# Approximate values from a learned model for known or invented materials (not simulated directly)

Calculations on the (001) surface of Mn6Co3Pt2Se11 (Pmmm) with ML-r²SCAN yield an Ead of O using r²SCAN of 1.51 eV.
Calculations on the (110) face of ZrPaN (P4/nmm) with ML-r²SCAN yield a surface energy of 1.63 J m⁻².
With ML-HSE, we obtain for K2CaPH (P4/mmm) an estimated E_gap of 1.93 eV.
With ML-r2SCAN+rVV10 with HSE06 band edges, we obtain for LiF(001) (rock salt structure) covered by CuPd(110) an Ec − EF at the interface of 6.39 eV.
With ML-r2SCAN+rVV10 with HSE06 band edges, we obtain for the cubic RbAu(100)/half-Heusler LiAlSi(110) heterojunction a VBO (RbAu relative to LiAlSi) of -0.58 eV.
With ML-r²SCAN, we obtain for crystalline Au3Cd on amorphous HfO2 (remark: a learned potential made the glass) a work per unit area to separate the interface without relaxation of 0.63 J m⁻².
With ML-r2SCAN+rVV10 with HSE06 band edges, we obtain for the cubic NaCl(100)/cubic BaSnO3(110) heterojunction a VBO (NaCl relative to BaSnO3) of -0.37 eV.
Calculations on C10H6BrN3Se (P-1) with ML-r2SCAN+rVV10 yield a me* of 4.8 m0.